Machine-learning estimates, not calculations

Formula; Theory; Remark; Work of separation [J/m²]
CrB4(001) (Pnnm)/NdGaO3(110) (Pnma) interface; estimated r2SCAN+rVV10; this method failed a lab check: work of separation; 2
CaNb2O6(010) (Pbcn)/InTaO4(110) (P2/c) interface; estimated r2SCAN+rVV10; -; 1.2